Estimated by a model fitted to DFT

the Ag$_3$Sn (001) [Pmmn]/calcium scandate (001) [Pnma] interface was studied in ML-predicted r2SCAN+rVV10 (remark: this method failed a lab check: work of separation), where its work of separation equals 0.99 J/m².
Bi(0001) on Nb-ended Nb2AlC(0001) (211 MAX structure) was studied in ML-predicted r2SCAN+rVV10 (remark: this method has passed no lab check, and failed one on pairs that react), where its work of separation equals 2.13 J/m².
R-3m HgIn(11-20) on P63/mmc Mg(10-10) was studied in ML-predicted r2SCAN+rVV10, where its work of separation equals 1.34 J/m².
the CoPt (101) [P4/mmm]/CaAgAs (0001) [P-62m] interface was studied in ML-predicted r2SCAN+rVV10 (remark: this method failed a lab check: work of separation), where its work of separation equals 1.49 J/m².
Within ML-predicted r2SCAN+rVV10, lanthanum (001) deposited on C-terminated tungsten carbide-type tungsten carbide (0001) (remark: this method has passed no lab check, and failed one on pairs that react) is found to have a work of separation of 5.26 J/m².
CuAu (101) deposited on wolframite-type zinc tungstate (010) was studied in ML-predicted r2SCAN+rVV10 (remark: this method failed a lab check: a work of adhesion's change between two substrates), where its work of separation equals 0.76 J/m².
the rubidium hexachlorotellurate (100) [Fm-3m]/Ba$_4$As$_2$O (001) [I4/mmm] interface was studied in ML-predicted r2SCAN+rVV10, where its work of separation equals 0.31 J/m².
P-62m Pd2Ge(11-21) on Im-3m Nb(110) was studied in ML-predicted r2SCAN+rVV10, where its work of separation equals 3.56 J/m².
the PrPt$_2$ (110) [Fd-3m]/calcium fluoride (110) [Fm-3m] interface was studied in ML-predicted r2SCAN+rVV10 (remark: this method failed a lab check: work of separation), where its work of separation equals 0.99 J/m².
the dimolybdenum nitride (001) [I4$_1$/amd]/mercuric iodide (001) [P4$_2$/nmc] interface was studied in ML-predicted r2SCAN+rVV10 (remark: this method failed a lab check: work of separation), where its work of separation equals 1.66 J/m².
the TaNi$_3$ (010) [Pmmn]/trititanium aluminide (10-10) [P6$_3$/mmc] interface was studied in ML-predicted r2SCAN+rVV10, where its work of separation equals 5.48 J/m².
the zinc (0001) [P6$_3$/mmc]/RbLuS$_2$ (0001) [R-3m] interface was studied in ML-predicted r2SCAN+rVV10 (remark: this method failed a lab check: work of separation), where its work of separation equals 0.28 J/m².
the rubidium auride (110) [Pm-3m]/lanthanum indate (001) [Pnma] interface was studied in ML-predicted r2SCAN+rVV10, where its work of separation equals 1 J/m².
Cmcm ScSi(001) on Pnnm CaCl2(100) was studied in ML-predicted r2SCAN+rVV10 (remark: this method failed a lab check: work of separation), where its work of separation equals 0.65 J/m².
the V$_2$B$_3$ (010) [Cmcm]/ThGe (100) [Fm-3m] interface was studied in ML-predicted r2SCAN+rVV10, where its work of separation equals 4.01 J/m².
Within ML-predicted r2SCAN+rVV10, Im-3m Cr(110) on I4/m Nb4N5(100) is found to have a work of separation of 3.35 J/m².